Estimates, from a fitted model

Columns: ML-estimated a-axis lattice constant [nm]; ML-estimated formation enthalpy [eV/atom]; ML-estimated compression modulus [GPa]; ML-estimated hardness [HV]
Er2LaO2 (No. 139) = 0.4078, -2.51, 69, 541
LaCu (Pm-3m) = 0.3669, -0.14, 48.8, 110
GeNiYb (No. 190) = 0.5796, -0.71, 103, 470
B6H10C (Fm-3) = 1.053, -0.15, 11.3, 170
Ba2CaCrO6 (No. 225) = 0.824, -2.77, 109, 765
Al3Sc0.73Nb0.27 (No. 221) = 0.4238, -0.45, 96, 320
Co0.88Mn0.12Cr2O4 (No. 227) = 0.854, -2.14, 206, 1200
F6FeGaNa (No. 150) = 0.709, -2.81, 64, 290
GdNi7Sm (No. 166) = 0.5146, -0.33, 129, 500
F3NZn3 (No. 221) = 0.4726, -1.79, 120, 526
CuZn2 (No. 227) = 0.714, -0.11, 103, 440
Co4Dy7InSi12 (No. 83) = 0.995, -0.74, 113, 800
EuH2NaO2Pr (No. 139) = 0.3915, -2.01, 58, 430
Ti0.3Cr0.7B2 (No. 191) = 0.3462, -0.62, 238, 2400
CeCoNP (No. 129) = 0.3763, -1.24, 133, 900
B2Rb6PtBa3O6F8 (R-3) = 0.962, -2.84, 39.2, 260